Estimates for ideal, clean interfaces

According to ML-estimated r²SCAN+rVV10, a film of TiSi$_2$(010) (Cmcm) on AgScO$_2$(01$\bar{1}$2) (R$\bar{3}$m) (remark: this method failed a lab check: work of separation) has a work of separation per unit area of 1.6 J/m².
According to ML-estimated r²SCAN+rVV10, Ca(111) on NaTaO3(120) (orthorhombic perovskite structure) (remark: this method failed a lab check: a work of adhesion's change between two substrates) has an interface separation energy of 1.4 J/m².
At the ML-estimated r²SCAN+rVV10 level, a film of LaZn$_5$(10$\bar{1}$0) (P6/mmm) on Cu$_2$ZnSnS$_4$(100) (I$\bar{4}$) (remark: this method failed a lab check: work of separation) shows a work of separation per unit area of 2 J/m².
At the ML-estimated r²SCAN+rVV10 level, a film of CsBr(100) (Pm$\bar{3}$m) on AlO$_2$H(100) (Pnma) shows a work of separation per unit area of 0.4 J/m².
At the ML-estimated r²SCAN+rVV10 level, a film of Pt$_2$Si$_3$(10$\bar{1}$0) (P6$_3$/mmc) on TaIrTe$_4$(001) (Pmn2$_1$) shows a work of separation per unit area of 0.7 J/m².
According to ML-estimated r²SCAN+rVV10, a film of V$_2$C(110) (Pbcn) on Os(0001) (P6$_3$/mmc) has a work of separation per unit area of 5.6 J/m².
According to ML-estimated r²SCAN+rVV10, Ni(001) on W5Si3(101) (W5Si3 structure) (remark: this method has passed no lab check, and failed one on pairs that react) has an interface separation energy of 4.6 J/m².
At the ML-estimated r²SCAN+rVV10 level, a film of CoSi(100) (P2$_1$3) on AlB$_2$(10$\bar{1}$1) (P6/mmm) shows a work of separation per unit area of 2.6 J/m².
According to ML-estimated r²SCAN+rVV10, Pm-3m Na3OCl(110) on Cmcm BaZnOS(110) has a work of separation per unit area of 1.2 J/m².
According to ML-estimated r²SCAN+rVV10, a film of TaB(111) (Cmcm) on Ir$_2$P(100) (Fm$\bar{3}$m) has a work of separation per unit area of 6 J/m².
According to ML-estimated r²SCAN+rVV10, a film of Mg$_2$Sn(110) (Fm$\bar{3}$m) on CaZn$_2$As$_2$(10$\bar{1}$1) (P$\bar{3}$m1) has a work of separation per unit area of 0.6 J/m².
At the ML-estimated r²SCAN+rVV10 level, I4/mcm V5Si3(110) on P63/mmc Tc(0001) shows a work of separation per unit area of 5.3 J/m².
At the ML-estimated r²SCAN+rVV10 level, a film of CuRhO$_2$(10$\bar{1}$4) (R$\bar{3}$m) on CdSe(11$\bar{2}$0) (P6$_3$mc) shows a work of separation per unit area of 0.9 J/m².
According to ML-estimated r²SCAN+rVV10, a film of OsSb$_2$(101) (Pnnm) on GeTe(100) (Fm$\bar{3}$m) has a work of separation per unit area of 1.3 J/m².
According to ML-estimated r²SCAN+rVV10, Pnnm InS(010) on P-3m1 Nd2O3(0001) has a work of separation per unit area of 0.8 J/m².
According to ML-estimated r²SCAN+rVV10, Pm-3m ScPd3(111) on R3m NiS(10-11) has a work of separation per unit area of 2.5 J/m².
According to ML-estimated r²SCAN+rVV10, a film of AgScO$_2$(0001) (R$\bar{3}$m) on HfO$_2$(101) (P4$_2$/nmc) has a work of separation per unit area of 1 J/m².
At the ML-estimated r²SCAN+rVV10 level, a film of TaSb$_2$(20$\bar{1}$) (C2/m) on KAlF$_4$(001) (P4/mbm) (remark: this method failed a lab check: work of separation) shows a work of separation per unit area of 0.2 J/m².
At the ML-estimated r²SCAN+rVV10 level, P4/mmm FePt(001) on Pm-3m Cu3Au(100) shows a work of separation per unit area of 4.6 J/m².
According to ML-estimated r²SCAN+rVV10, a film of SmRh(111) (Pm$\bar{3}$m) on MoO$_2$(10$\bar{1}$) (P2$_1$/c) has a work of separation per unit area of 2.7 J/m².
According to ML-estimated r²SCAN+rVV10, a film of ZrRu(110) (Pm$\bar{3}$m) on ThGe(100) (Fm$\bar{3}$m) has a work of separation per unit area of 2.9 J/m².
At the ML-estimated r²SCAN+rVV10 level, Pm-3n V3Ge(110) on P-4m2 Si3Ge(112) [diamond structure (110)] (remark: this method failed a lab check: work of separation) shows a work of separation per unit area of 4.3 J/m².
According to ML-estimated r²SCAN+rVV10, Pm-3m RuAl(110) on P4/nmm LaSF(001) (remark: this method failed a lab check: work of separation) has a work of separation per unit area of 1.7 J/m².
According to ML-estimated r²SCAN+rVV10, Fm-3m K2PtCl6(110) on F-43m SiGe(110) has a work of separation per unit area of 0.8 J/m².